Estimates for ideal, clean interfaces

At the surrogate r²SCAN+rVV10 level, the RbF(100)/LaOF(100) interface shows a work of separation of 0.81 J/m².
At the surrogate r²SCAN+rVV10 level, In(101) in contact with polar orthorhombic hafnia-structured ZrO₂(110) (remark: this method failed a lab check: a work of adhesion's change between two substrates) shows a work of separation of 0.82 J/m².